Surrogate-model predictions

Task: estimate the ML-r2SCAN+rVV10 result for Pm-3m HoTl(110) on Fm-3m Cu(100).
Answer: work of separation 2.66 J/m²